Estimated by a model fitted to DFT

{"formula": "P42/mnm RuO2(110) on P6/mmm NbB2(0001)", "xc": "ML-r2SCAN+rVV10", "work of separation [J m⁻²]": 4.8}
{"formula": "α-Po(100) on a hexagonal Mg(0001) substrate", "xc": "ML-r2SCAN+rVV10", "work of separation [J m⁻²]": 0.9}
{"formula": "Pm-3m LaPd3(110) on Pnma YAlO3(100)", "xc": "ML-r2SCAN+rVV10", "remark": "this method failed a lab check: work of separation", "work of separation [J m⁻²]": 1.47}
{"formula": "orthorhombic Co₂Si(100) on an orthorhombic NbB(010) substrate", "xc": "ML-r2SCAN+rVV10", "work of separation [J m⁻²]": 6.05}